- Sr0.5Ca0.5Zr0.75Sn0.25O3/NaTa0.5Sb0.5O3 heterostructure, coherently strained to (001)-oriented LaScO3: an ML model of a dielectric-dependent hybrid + SOC (remark: this method failed a lab check) hole barrier from the first layer into the second -0.22 eV
- KSbO3/La0.5Y0.5ScO3 on LSAT(001): an ML model of a dielectric-dependent hybrid + SOC (remark: this method failed a lab check) hole barrier from the first layer into the second -0.66 eV
- CaZrO3/SrSnO3 heterostructure, coherently strained to (001)-oriented SrSn0.5Ti0.5O3: an ML model of a dielectric-dependent hybrid + SOC (remark: this method failed a lab check) hole barrier from the first layer into the second 0.32 eV
- NaTaO3/BiScO3 heterostructure, coherently strained to (001)-oriented KNbO3: an ML model of a dielectric-dependent hybrid + SOC (remark: this method failed a lab check) hole barrier from the first layer into the second -0.87 eV
- Ca0.5Pb0.5HfO3/NaNbO3 on KTa0.25Nb0.75O3(001): an ML model of a dielectric-dependent hybrid + SOC (remark: this method failed a lab check) hole barrier from the first layer into the second 0.92 eV
- PbSnO3/BiIn0.25Lu0.75O3 on SrZr0.75Ge0.25O3(001): an ML model of a dielectric-dependent hybrid + SOC (remark: this method failed a lab check) hole barrier from the first layer into the second -0.41 eV
- SrHf0.5Ti0.5O3/KTa0.5Nb0.5O3 on AgNbO3(001): an ML model of a dielectric-dependent hybrid + SOC (remark: this method failed a lab check) hole barrier from the first layer into the second -0.04 eV
- PbHfO3/K0.5Na0.5Ta0.25Nb0.75O3 heterostructure, coherently strained to (001)-oriented SrTiO3: an ML model of a dielectric-dependent hybrid + SOC (remark: this method failed a lab check) hole barrier from the first layer into the second 0.96 eV